Formula & Method & Remark & Young's modulus [GPa] \\
\hline
amorphous Zr41In41Se18 & ML-r2SCAN+rVV10 & a learned potential made the glass & 68 \\
titanium boron calcium oxide glass (B/(Ti+B+Ca) = 0.1, Ca/(Ti+B+Ca) = 0.06) & ML-r2SCAN+rVV10 & a learned potential made the glass & 113 \\
SnSiHfInOx glass (Sn:Si:Hf:In = 46:30:17:7) & ML-r2SCAN+rVV10 & a learned potential made the glass & 103 \\
amorphous Ge29Te25Se46 & ML-r2SCAN+rVV10 & a learned potential made the glass & 17.2 \\
tantalum zirconium oxide glass (Zr/(Ta+Zr) = 0.23) & ML-r2SCAN+rVV10 & a learned potential made the glass & 99 \\
PbBaTaOx glass (Pb:Ba:Ta = 55:37:8) & ML-r2SCAN+rVV10 & a learned potential made the glass & 32.1 \\
Si-La-O-N glass (cation ratio Si:La = 88:12, N/(N+O) = 0.77) & ML-r2SCAN+rVV10 & a learned potential made the glass & 182 \\
amorphous As9Te55Se36 & ML-r2SCAN+rVV10 & a learned potential made the glass & 17.2 \\
PbSnGaOx glass (Pb:Sn:Ga = 54:38:8) & ML-r2SCAN+rVV10 & a learned potential made the glass & 47.5 \\
AlYSrOx glass (Al:Y:Sr = 72:22:6) & ML-r2SCAN+rVV10 & a learned potential made the glass & 124 \\
amorphous Si62Ti38 oxide & ML-r2SCAN+rVV10 & a learned potential made the glass & 66 \\
glassy W–Al–P (81 at.% W, 12 at.% Al and 7 at.% P) & ML-DFT (r2SCAN) & a learned potential made the glass; the modulus is about 15% above a fully relaxed glass's & 219 \\
amorphous La49Sr34Sc17 oxynitride with 18% N & ML-r2SCAN+rVV10 & a learned potential made the glass & 68 \\
Al–N glass (61 at.% Al and 39 at.% N, ρ = 2.308 g/cm³) & ML-r2SCAN+rVV10 & a learned potential made the glass & 203 \\
glassy Zr–Al–P (57 at.% Zr, 26 at.% Al and 17 at.% P) & ML-DFT (r2SCAN) & a learned potential made the glass; the modulus is about 15% above a fully relaxed glass's & 122 \\
La–Ag–Se glass (36 at.% La, 19 at.% Ag and 45 at.% Se) & ML-r2SCAN+rVV10 & a learned potential made the glass & 46.4 \\
amorphous Si42Al36Li22 oxide & ML-r2SCAN+rVV10 & a learned potential made the glass & 84 \\
Si-P-O-N glass (cation ratio Si:P = 72:28, N/(N+O) = 0.3) & ML-r2SCAN+rVV10 & a learned potential made the glass & 104 \\
In–Ge–Te glass (9 at.% In, 8 at.% Ge and 83 at.% Te) & ML-r2SCAN+rVV10 & a learned potential made the glass & 20.7 \\
amorphous Hf67Ni31Al2 oxide & ML-r2SCAN+rVV10 & a learned potential made the glass & 142 \\
GeGaInOx glass (Ge:Ga:In = 40:36:24) & ML-r2SCAN+rVV10 & a learned potential made the glass & 92 \\
glassy Ta–Ni (79 at.% Ta and 21 at.% Ni) & ML-DFT (r2SCAN) & a learned potential made the glass; the modulus is about 15% above a fully relaxed glass's & 141 \\
Si–Sb–Te–S glass (8 at.% Si, 46 at.% Sb, 16 at.% Te and 30 at.% S) & ML-r2SCAN+rVV10 & a learned potential made the glass & 21.1 \\
amorphous Se89Ti11 oxynitride with 35% N & ML-r2SCAN+rVV10 & a learned potential made the glass & 40.6 \\